Formula & Symmetry & Theory & Remark & r²SCAN bandgap excluding SOC [eV] \\
\hline
Fr3SbS3 & P213 & ML-r2SCAN & - & 2.99 \\
BaLuClO6 & P312 & ML-r2SCAN & - & 2.98 \\
PbPr2I2 & R-3m & ML-r2SCAN & 4f levels left out & 0.18 \\
KH2SCl & Pmma & ML-r2SCAN & - & 4.89 \\
(PO2)BF4 & P21/c & ML-r2SCAN & - & 8.03 \\
BaGeO2 & R-3m & ML-r2SCAN & - & 1.51 \\
Cs3MgSbBr3Cl7 & P42/nnm & ML-r2SCAN & - & 0.88 \\
Be2HgIr2Se6 & P2 & ML-r2SCAN & - & 1.08 \\
TlPb2Cl5 & P21/c & ML-r2SCAN & - & 3.77 \\
C15H10N4O2 & P-1 & ML-r2SCAN & - & 1.96 \\
GeSO3 & Pnma & ML-r2SCAN & - & 4.11 \\
NH4Ga(NH3)F4 & C2/m & ML-r2SCAN & - & 6.31 \\
Rb3CaCd2Cl6F3 & Pm & ML-r2SCAN & - & 4.31 \\
K6CdF8 & Fm-3m & ML-r2SCAN & - & 5.57 \\
KCu2BiCl6 & R-3 & ML-r2SCAN & - & 2.22 \\
Sc2Si2O7 & C2/c & ML-r2SCAN & - & 5.09 \\
Rb2Li2SiO4 & P-1 & ML-r2SCAN & - & 4.79 \\
SrTiSi2O7 & C2 & ML-r2SCAN & - & 3.28 \\
C12H12Cl3N2Sb & P-1 & ML-r2SCAN & - & 2.96 \\
AgH5Br2O6 & C2/c & ML-r2SCAN & - & 2.31 \\
Cs2AgVTe4 & Fddd & ML-r2SCAN & - & 0.81 \\
NaPSeS2 & Immm & ML-r2SCAN & - & 1.54 \\
C6H8Cl2B2Pt & P2/c & ML-r2SCAN & - & 2.37 \\
KCoTe2 & P-3m1 & ML-r2SCAN & - & 0.41 \\
KRbCa2Cl6 & I-4m2 & ML-r2SCAN & - & 6.09 \\
KPbBiBr6 & P-31c & ML-r2SCAN & - & 3.51 \\
Na3Ba3GaAs4 & P63mc & ML-r2SCAN & - & 0.80 \\
CsK2BiCl6 & C2/c & ML-r2SCAN & - & 4.28 \\
SrAlInF8 & P31m & ML-r2SCAN & - & 6.03 \\
CrCoTe2O8 & P21/c & ML-r2SCAN & - & 1.20 \\
Rb3BiF6 & P21/c & ML-r2SCAN & - & 5.46 \\
TaNbSbNF12 & R-3m & ML-r2SCAN & - & 4.44 \\